These calculated values have been blurred a little, so none is exact

hafnon, HfSiO4, empty O lattice site and the La_Hf substitutional defect on neighbouring sites; approximate HSE06; -2/-3 ionization level above the VBM: 7.3 eV
wurtzite GaN, 1NN complex of substitutional Ca on the Ga site with a single C atom replacing N; approximate HSE06; location of ε(+2/-1) above the valence band edge: 0.61 eV
monoclinic ZrO2, extra, interstitial hydrogen atom beside carbon in place of one oxygen atom; approximate HSE06; binding energy of the complex formed via C_O(0) + H_i(+1) → C_O–H_i(+1): 1.58 eV
monoclinic HfO2 [P21/c], Ba_Hf-C_O complex; approximate HSE06 (remark: the host may rearrange around Ba_Hf–C_O(+6); Ba_Hf–C_O(+6) may not be converged; the host may rearrange around Ba_Hf–C_O(+4); Ba_Hf–C_O(+4) may not be converged); +6/+4 level, VBM-referenced: -0.36 eV
Hf0.5Zr0.5O2 in hafnia's polar orthorhombic form, with Hf and Zr in alternate (001) planes, nearest-neighbor pair of substitutional La on the Zr sublattice and La on the Hf site; approximate HSE06 (remark: the host may rearrange around La_Hf–La_Zr(+1)); +1/0 ionization level above the VBM: 0.91 eV
diamond-cubic Ge, Si_Ge substitution paired with a vacant Ge site; approximate HSE06; binding energy of the -2 complex: -0.36 eV
Al2O3 [R-3c], Ga migration by the vacancy mechanism, corundum, on Al's site, paired with a vacancy of Al, charge -3; approximate HSE06; migration enthalpy (in all three dimensions): 2.24 eV
bixbyite Y2O3, In_Y + V_Y complex [-3]; approximate r2SCAN; energy barrier for diffusion (excluding formation) (in all three dimensions): 2.76 eV
beta-Si3N4, single P atom replacing Si adjacent to the H interstitial; approximate HSE06; neutral-state association energy: 4.09 eV
BAs, Au(i) [-1], zinc-blende; approximate HSE06; long-range migration barrier (within the (1 1 -1) plane): 1.54 eV
w-AlN, nearest-neighbor pair of a nitrogen vacancy and a scandium atom occupying an aluminum site; approximate HSE06; fixed-charge binding energy for Sc_Al(0) + v_N(0) → Sc_Al–v_N(0): 1.34 eV
InGaZnO4 [P2/m], Al on Zn's site next to a vacancy of In, an ordered alloy; approximate HSE06 (remark: Al_Zn–v_In can rearrange into a lower defect); binding energy of the complex formed via Al_Zn(+1) + v_In(-2) → Al_Zn–v_In(-1): 0.99 eV
4H-SiC, interstitial C directly beside the Mg_Si substitutional defect; approximate HSE06 (remark: Mg_Si–C_i can rearrange into a lower defect); association energy for Mg_Si(-2) + C_i(0) → Mg_Si–C_i(-2): 0.8 eV
Si [Fd-3m], bismuth migration by the vacancy mechanism, diamond-cubic, on Si's site, paired with a vacancy of Si, charge +1; approximate r2SCAN (remark: r2SCAN's barrier changed by -0.30 eV from the smaller supercell to the larger, so it may not be converged in the cell's size; In r2SCAN, at the lowest form, the triplet lies only +0.11 eV from the closed shell before it relaxes, and it has a path only in the smaller cell); rate-limiting migration barrier (in all three dimensions): 2.26 eV
alpha-quartz SiO2, complex of Hf on the Si site and a Li_i interstitial; approximate HSE06 (remark: the host may rearrange around Hf_Si–Li_i(-1)); location of ε(+1/-1) above the valence band edge: 5.99 eV
zinc-blende GaAs, complex of substitutional Te on the As sublattice and a H_i interstitial; approximate HSE06; binding energy (positive if they attract) (Fermi level at mid-gap): 0.32 eV
β-Ga2O3, N replacing an O atom beside substitutional C on the O sublattice; approximate HSE06; binding energy (positive if they attract) (C_O(+3) + N_O(0) → C_O–N_O(+3)): 2.59 eV
rutile SnO2 [P42/mnm], Ga substituting for Sn next to a single Ga atom replacing Sn; approximate HSE06; transition level above valence band (0/-1): 0.99 eV
c-In2O3, 1NN complex of a vacancy on the O sublattice with a vacancy left by a missing O atom; approximate HSE06; transition level above valence band (+4/+2): 1.46 eV
hexagonal La2O3, Hf occupying one La site paired with a vacant La site at nearest-neighbour distance; approximate HSE06 (remark: the host may rearrange around v_La(0)); binding energy of the +1 complex: 0.47 eV
anatase TiO2, substitutional Si on the Ti sublattice diffusing with a Ti vacancy in charge state -4; approximate HSE06; kinetic barrier to long-range diffusion (along [1 0 0]): 2.03 eV
rutile GeO2, F_O substitution next to a vacancy on the Ge site; approximate HSE06 (remark: the host may rearrange around F_O–v_Ge(0); F_O–v_Ge can rearrange into a lower defect; the host may rearrange around v_Ge(-1); v_Ge can rearrange into a lower defect); fixed-charge binding energy for F_O(+1) + v_Ge(-1) → F_O–v_Ge(0): 2.05 eV
bulk 2H-WS2, Re in place of one W atom beside substitutional O on the S sublattice; approximate HSE06 (remark: at or just beyond a band edge in HSE06); E_C − ε(0/-1): 0.03 eV